Estimates for ideal, clean interfaces

Ca(001) on HfO2(001) (baddeleyite structure) by ML-r2SCAN+rVV10 (remark: this method failed a lab check: a work of adhesion's change between two substrates) → work of separation 1.8 J/m²
HoMg(110)/CsPbF$_3$(110) junction by ML-r2SCAN+rVV10 (remark: this method failed a lab check: work of separation) → work of separation 2 J/m²
CuPd(110) deposited on Ti$_2$N(110) by ML-r2SCAN+rVV10 (remark: this method has passed no lab check, and failed one on pairs that react) → work of separation 3.7 J/m²
Ru(10$\bar{1}$1)/RuGe(110) junction by ML-r2SCAN+rVV10 (remark: this method failed a lab check: work of separation) → work of separation 4.1 J/m²